According to ML-r2SCAN+rVV10, monolayer ZrNCl on NiSi2(110) has a unrelaxed work of separation of 0.28 J/m².